- (2 1 2)-oriented tetragonal Mn2IrSi surface (space group #131): ML-DFT (r2SCAN) surface energy γ 1.7 J m⁻²
- Ti2RhCu2 (space group Immm), (013) surface: ML-DFT (r2SCAN) surface energy γ 1.9 J m⁻²
- Hf4MoN2 (space group I4/mmm), (001) surface: ML-DFT (r2SCAN) surface energy γ 1.7 J m⁻²
- triclinic Ba3Nb2O7(O2) (space group #1), (1 -3 2) surface: ML-DFT (r2SCAN) surface energy γ 0.7 J m⁻²